| crystal | symmetry | theory | direct optical absorption onset E_onset at 1 μm⁻¹ [eV] |
|---|---|---|---|
| Ge16H28N10PdO10 | P-1, triclinic | ML-r2SCAN+rVV10 shifted to the HSE06 gap | 4.12 |
| C6H15N3O7 | P21, monoclinic | ML-r2SCAN+rVV10 shifted to the HSE06 gap | 5.67 |